Estimates, from a fitted model

# ML-estimated energy gap [electronvolts]; ML-estimated Young's modulus [GPa]; ML-estimated Debye temperature Θ_D [K]; ML-estimated bulk modulus [GPa]; ML-estimated formation enthalpy [eV atom⁻¹]
Cs2SI6, 1.59 15.5 105 12.3 -0.74
Cs2RbPdF5, 3.30 30.2 190 27.9 -2.54
Sc2Co0.06Ni0.94O4 (Fd-3m), 3.35 189 572 183 -3.12
SrLiB5O9, 6.25 87 516 55 -2.81
K0.6Cs0.4Ta3Te2O12, 3.94 111 315 79 -2.38
Cd2Bi2O5 (P-1), 2.63 75 238 61 -1.24
Sr0.95Yb0.05H2, 2.45 59 349 37.7 -0.62
Ca2Ga2S5, 3.45 63 311 53 -1.60